According to ML-HSE06, La2Sc4Ge3O2 [I4/mmm] has an estimated VBM–CBM gap of 0.00 eV. According to ML-HSE06, tetragonal CdRb2Br2F2 [I4/mmm] has an estimated VBM–CBM gap of 4.60 eV. According to ML-GW (G0W0 from r2SCAN), rhombohedral Mg2OCN2 [R-3m] has an estimated VBM–CBM gap of 6.64 eV. At the ML-HSE06 level, tetragonal Nb9Gd3O10 [I-42d] shows an estimated VBM–CBM gap of 0.00 eV. According to ML-HSE06, tetragonal Ga2BeGeAs4 [I-4] has an estimated VBM–CBM gap of 1.35 eV. According to ML-HSE06, rhombohedral Y2DyAsSeO5 [R-3] (remark: 4f levels left out) has an estimated VBM–CBM gap of 2.78 eV. According to ML-HSE06, triclinic SnScTe4 [P-1] has an estimated VBM–CBM gap of 0.10 eV. At the ML-HSE06 level, Pb15CoTe24 [P1] shows an estimated VBM–CBM gap of 0.26 eV.